Approximate values: calculated results with some random noise added.

With approximate r2SCAN (VASP, relaxed), the n-SBH change for Ga substituting for Si in plane 4 (site 4, 4 Si neighbors) at the a-Ti0.50Si0.50/Si interface, sample 7 is about 0.68 eV.
Note that the approximate r²SCAN E(impurity at interface) − E(impurity in bulk Si) for Sn in place of Ge or Si at the interface of Si0.75Ge0.25 on Si(110) (1.19×10¹⁴ per cm²) (remark: the alloy is an ordered stand-in) is -0.11 eV.
In the approximate r2SCAN+rVV10 with HSE06 band edges description of the 2D heterostructure PtSeTe/SnS, the ΔEc (PtSeTe relative to SnS) is about -0.01 eV.
With approximate r²SCAN, the E(impurity at interface) − E(impurity in bulk Ge) for Sn substituting for Ge or Si at the Ge/Si(111) heterointerface (0.65×10¹⁴/cm²) is about -0.1 eV.
For interstitial H next to interstitial H in alpha-quartz GeO2 (P3121), we find the approximate r²SCAN metastable (+/0) donor level above the valence band to be about 1.3 eV.
The approximate r²SCAN functional places the ΔG_seg (bulk → GB) for Ru in Ni at 750 K at about -0.6 eV.
Approximate r2SCAN+rVV10 with HSE06 band edges | InGaO3 (11-20) (P63/mmc) on top of Ba3In2O6 (001) (I4/mmm) | ΔEv (InGaO3 relative to Ba3In2O6) | about 0.15 eV
Using approximate HSE06, we find that the binding energy of the complex (positive = bound) for neutral defects for a C–S defect pair (C_Ge–S_Ge) in diamond-cubic germanium (Fd-3m, no. 227) is about 0.77 eV.
The predicted metastable (2+/+) double donor level below the conduction band for a F–N defect pair (F_O–N_O) in alpha-quartz germanium dioxide (remark: F_O–N_O(+1) has rearranged away from the named sites), using approximate HSE06, is 5.02 eV.
The energy change on segregation from the bulk that approximate r2SCAN (VASP, unrelaxed, k points: 4) assigns to B for Ge in plane 5 (site 3, with 1 Ge and 3 Si as neighbours) at a contact of amorphous Ti0.50(Si,Ge)0.50 on Si0.5Ge0.5, sample 4 is 0.03 eV.
Modelling a Zr–vacancy defect pair (Zr_La–Va_La) in hexagonal lanthanum oxide (remark: the host may rearrange around Zr_La–v_La(0)) with approximate PBE0, one finds that the (0/2-) transition level above the valence band is 1.89 eV.
According to approximate r²SCAN, the solute-vacancy binding energy (positive = attractive) for migration of the Cu_Al–Va_Al pair in fcc aluminum equals about 0.02 eV.
Result for a B–O defect pair (B_C–O_C) in cubic diamond (carbon), approximate r²SCAN level, (0/-) acceptor level above the valence band: about 2.90 eV.
We consider H as an interstitial at the interface of In0.25Ga0.75N on GaN(0001) (2.85×10¹⁴ per cm²), for which the approximate HSE06 interstitial energy in the GaN interior with respect to the main interface site is about 0.58 eV.
Question: For sample 3 of the Si/amorphous Ti0.33Si0.67 junction with Si replaced by B at site 3 of the film (neighbour shell of 2 Ti and 4 Si), what is the energy change on segregation from the bulk in approximate r2SCAN (Ansatz, on VASP's structure)? Answer: about -0.22 eV.
The value we adopt for the approximate r²SCAN E(impurity in Ge) − E(impurity in Si) of B in place of Ge or Si at the interface of Ge on Si(001) (1.69×10¹⁴ per cm²) is -0.37 eV.
Result for a crystalline TiW/a-Al2O3 stack, with 2 interfacial O atoms per nm² (remark: a learned potential made the glass), approximate r²SCAN level, work of separation W_sep without relaxation: about 2.87 J/m^2.
